Rough figures, taken from calculations and perturbed at random

approximate HSE06 run on hexagonal La2O3, Sr_La-V_La complex (remark: the host may rearrange around Sr_La–v_La(0); the host may rearrange around Sr_La–v_La(-2)) finished: thermodynamic charge transition level (0/-2) from the valence band = 0.42 eV
approximate HSE06 run on monoclinic HfO2, S on the O site beside La substituting for Hf (remark: the host may rearrange around La_Hf–S_O(+7); La_Hf–S_O(+7) may not be converged; La_Hf–S_O(+5) may not be converged; the host may rearrange around La_Hf–S_O(+5); a level of La_Hf–S_O may be missing) finished: transition level above valence band (+7/+5) = 0.07 eV
approximate HSE06 run on antiferrodistortive SrTiO3, empty O lattice site and a single Ti vacancy on neighbouring sites (remark: sensitive to the host's soft mode; the perfect host can distort, which the reference lacks; the host may rearrange around v_O–v_Ti(+1)) finished: transition level above valence band (+1/-2) = 1.35 eV
approximate HSE06 run on m-ZrO2, Sc occupying one Zr site next to a single Hf atom replacing Zr finished: thermodynamic charge transition level (0/-1) from the valence band = 0.14 eV
approximate HSE06 run on α-GaN, As on N's site next to Be on Ga's site (remark: As_N–Be_Ga can rearrange into a lower defect) finished: thermodynamic +2/+1 level above the valence band = 0.33 eV
approximate HSE06 run on HfZrO4 (Pc), Si occupying one Hf site adjacent to the Ga_Hf substitutional defect, an ordered alloy (remark: the host may rearrange around Ga_Hf–Si_Hf(+1); the host may rearrange around Ga_Hf–Si_Hf(+2)) finished: thermodynamic charge transition level (+2/+1) from the valence band = 0.9 eV
approximate HSE06 run on wurtzite AlN, Mg replacing an Al atom next to a Zn atom occupying an Al site finished: transition level above valence band (0/-1) = 0.38 eV
approximate HSE06 run on α-quartz SiO2, Sn on the Si sublattice as a nearest neighbour of a vacancy left by a missing O atom (remark: the host may rearrange around Sn_Si–v_O(-2)) finished: thermodynamic charge transition level (-1/-2) from the valence band = 6.81 eV
approximate HSE06 run on β-Ga2O3, Hf substituting for Ga next to Zn replacing a Ga atom finished: thermodynamic charge transition level (+1/0) from the valence band = 0.81 eV
approximate HSE06 run on alpha-Al2O3 (R-3c), nearest-neighbour pair of substitutional Si on the Al site and the Hf_Al substitutional defect finished: thermodynamic charge transition level (+2/0) from the valence band = 6.06 eV
approximate HSE06 run on ZrSiO4 (I41/amd), La replacing a Zr atom paired with a H_i interstitial finished: location of ε(0/-2) above the valence band edge = 5.3 eV
approximate HSE06 run on 4H-SiC (P63mc), nearest-neighbour pair of S substituting for C and a single N atom replacing C finished: location of ε(+1/0) above the valence band edge = 3.38 eV